Estimated by a model fitted to DFT

We ran ML-r2SCAN+rVV10 on a film of TbZn(100) on CdCN2(01-12) (remark: this method failed a lab check: work of separation) and found that its work of separation W_sep is 2.11 J m-2.

We ran ML-r2SCAN+rVV10 on a film of LaTe(100) on Te2SO7(010) (remark: this method failed a lab check: work of separation) and found that its work of separation W_sep is 0.65 J m-2.